Surrogate-model predictions

Ir (100) (Fm-3m)/BaF2 (111) (Fm-3m) interface
functional: ML-estimated r2SCAN+rVV10
remark: this method failed a lab check: work of separation
work per unit area to separate the interface into two free surfaces: 0.7 J/m²

Ca (100) (Fm-3m)/Pt3Ge (101) (I4/mcm) interface
functional: ML-estimated r2SCAN+rVV10
work per unit area to separate the interface into two free surfaces: 2.8 J/m²

PrCd (100) (Pm-3m)/FeAl3Si2 (001) (Pbcn) interface
functional: ML-estimated r2SCAN+rVV10
work per unit area to separate the interface into two free surfaces: 2.8 J/m²

InBi (001) (P4/nmm)/BaSb2O6 (10-12) (P-31m) interface
functional: ML-estimated r2SCAN+rVV10
remark: this method failed a lab check: work of separation
work per unit area to separate the interface into two free surfaces: 0.5 J/m²

Ti2N (210) (P4_2/mnm)/YP (100) (Fm-3m) interface
functional: ML-estimated r2SCAN+rVV10
work per unit area to separate the interface into two free surfaces: 2.2 J/m²

Pt3Si (11-1) (C2/m)/NaF (100) (Fm-3m) interface
functional: ML-estimated r2SCAN+rVV10
remark: this method failed a lab check: work of separation
work per unit area to separate the interface into two free surfaces: 0.5 J/m²

Pmmn Cu3Al(001) on P6/mmm ThIr5(10-10)
functional: ML-estimated r2SCAN+rVV10
work per unit area to separate the interface into two free surfaces: 4.3 J/m²

film of K (110) on MoSi-terminated Mo3Si (001)
functional: ML-estimated r2SCAN+rVV10
remark: this method has passed no lab check, and failed one on pairs that react
reversible work per unit area to separate the interface into two free surfaces: 1.1 J/m²

TiN (100) (Fm-3m)/Ag3AsS3 (11-20) (R3c) interface
functional: ML-estimated r2SCAN+rVV10
remark: this method failed a lab check: work of separation
work per unit area to separate the interface into two free surfaces: 0.9 J/m²

film of Be (0001) on Ti2N (101)
functional: ML-estimated r2SCAN+rVV10
remark: this method has passed no lab check, and failed one on pairs that react
reversible work per unit area to separate the interface into two free surfaces: 3.2 J/m²

film of Be (0001) on PdCoO2 (01−11)
functional: ML-estimated r2SCAN+rVV10
remark: this method has passed no lab check, and failed one on pairs that react
reversible work per unit area to separate the interface into two free surfaces: 3.5 J/m²

CoAl (100) (Pm-3m)/MgSe (100) (Fm-3m) interface
functional: ML-estimated r2SCAN+rVV10
remark: this method failed a lab check: work of separation
work per unit area to separate the interface into two free surfaces: 2.5 J/m²

Cs2HgO2 (001) (I4/mmm)/CuCrO2 (1-102) (R-3m) interface
functional: ML-estimated r2SCAN+rVV10
work per unit area to separate the interface into two free surfaces: 0.4 J/m²

WC (10-10) (P-6m2)/Sr3BiN (110) (Pm-3m) interface
functional: ML-estimated r2SCAN+rVV10
remark: this method failed a lab check: work of separation
work per unit area to separate the interface into two free surfaces: 1.4 J/m²

BaNb2O6 (001) (C222_1)/Ge (100) (Fd-3m) interface
functional: ML-estimated r2SCAN+rVV10
work per unit area to separate the interface into two free surfaces: 1 J/m²

Pd (110) (Fm-3m)/YNiSb (110) (F-43m) interface
functional: ML-estimated r2SCAN+rVV10
remark: this method failed a lab check: work of separation
work per unit area to separate the interface into two free surfaces: 3.2 J/m²